At the ML-r2SCAN+rVV10 with HSE06 band edges level, single-layer titanium trisulfide contacted by copper (111) (remark: this method failed a lab check) shows an n-type Schottky barrier height of 0.2 eV.

At the ML-r2SCAN+rVV10 with HSE06 band edges level, monolayer α-In2Se3 (tetrahedral In down) on Ta2Se (remark: this method failed a lab check) shows an n-type Schottky barrier height of 0.1 eV.

At the ML-r2SCAN+rVV10 with HSE06 band edges level, single-layer bismuth telluride contacted by tungsten (100) (remark: this method failed a lab check) shows an n-type Schottky barrier height of -0.6 eV.

According to ML-r2SCAN+rVV10 with HSE06 band edges, monolayer PbI2 on ZrSiTe (remark: this method failed a lab check) has an n-type Schottky barrier height of 0.7 eV.

At the ML-r2SCAN+rVV10 with HSE06 band edges level, single-layer zirconium nitride chloride contacted by AuIn₂ (111) (remark: this method failed a lab check) shows an n-type Schottky barrier height of 0.2 eV.

At the ML-r2SCAN+rVV10 with HSE06 band edges level, single-layer platinum diselenide contacted by CuZn (110) (remark: this method failed a lab check) shows an n-type Schottky barrier height of 0.9 eV.

At the ML-r2SCAN+rVV10 with HSE06 band edges level, single-layer lead iodide contacted by iridium (100) (remark: this method failed a lab check) shows an n-type Schottky barrier height of 1.0 eV.

According to ML-r2SCAN+rVV10 with HSE06 band edges, single-layer antimony telluride contacted by molybdenum disilicide (110) (remark: this method failed a lab check) has an n-type Schottky barrier height of -0.2 eV.

According to ML-r2SCAN+rVV10 with HSE06 band edges, single-layer MoSi₂N₄ contacted by Pt₃Sn (111) (remark: this method failed a lab check) has an n-type Schottky barrier height of 0.9 eV.

According to ML-r2SCAN+rVV10 with HSE06 band edges, single-layer indium monoselenide contacted by lead (100) (remark: this method failed a lab check) has an n-type Schottky barrier height of 0.1 eV.

At the ML-r2SCAN+rVV10 with HSE06 band edges level, single-layer h-BN contacted by ruthenium (112̄0) (remark: this method failed a lab check) shows an n-type Schottky barrier height of 2.2 eV.

At the ML-r2SCAN+rVV10 with HSE06 band edges level, single-layer gallium(II) sulfide contacted by thallium (101̄0) (remark: this method failed a lab check) shows an n-type Schottky barrier height of 0.4 eV.